Formula & Method & Electron barrier [eV] \\
\hline
Mo(110) bonded to SiC(11−20) (4H structure) & ML-r2SCAN+rVV10 with HSE06 band edges & 1.40 \\
W(110) bonded to Sb2O3(100) (valentinite structure) & ML-r2SCAN+rVV10 with HSE06 band edges & 1.22 \\
CuZn(110) bonded to MgF2(100) (rutile structure) & ML-r2SCAN+rVV10 with HSE06 band edges & 2.70 \\
Ru(0001) bonded to YF3(001) (β-YF3 structure) & ML-r2SCAN+rVV10 with HSE06 band edges & 4.31 \\
Tl(0001) bonded to BaO(110) (rock salt structure) & ML-r2SCAN+rVV10 with HSE06 band edges & 0.67 \\
Tl(0001) bonded to LiCl(110) (rock salt structure) & ML-r2SCAN+rVV10 with HSE06 band edges & 3.47 \\
Co(0001) bonded to SiO2(110) (rutile structure) & ML-r2SCAN+rVV10 with HSE06 band edges & 3.74 \\
Ag(111) bonded to YAlO3(001) (orthorhombic perovskite structure) & ML-r2SCAN+rVV10 with HSE06 band edges & 3.61 \\
TiN(001) bonded to Sc2O3(110) (bixbyite structure) & ML-r2SCAN+rVV10 with HSE06 band edges & 1.50 \\
Co(0001) bonded to BN(0001) (layered boron nitride structure) & ML-r2SCAN+rVV10 with HSE06 band edges & 3.26 \\
Sn(100) bonded to LaAlO3(10−10) (rhombohedral perovskite structure) & ML-r2SCAN+rVV10 with HSE06 band edges & 1.58 \\
Sc(0001) on MgGa2O4(001) (spinel structure) & ML-r2SCAN+rVV10 with HSE06 band edges & 0.52 \\
Ni(001) on CaF2(111) (fluorite structure) & ML-r2SCAN+rVV10 with HSE06 band edges & 3.67 \\
Co(0001) on NaTaO3(001) (orthorhombic perovskite structure) & ML-r2SCAN+rVV10 with HSE06 band edges & 0.28 \\
Al(001) on SrF2(111) (fluorite structure) & ML-r2SCAN+rVV10 with HSE06 band edges & 2.70 \\
Cu3Au(111) bonded to BeAl2O4(101) (olivine structure) & ML-r2SCAN+rVV10 with HSE06 band edges & 4.81 \\